## Ag3VS4 (P-43m)
ML-r2SCAN+rVV10 results
shear-wave speed c_s: 1.48 km/s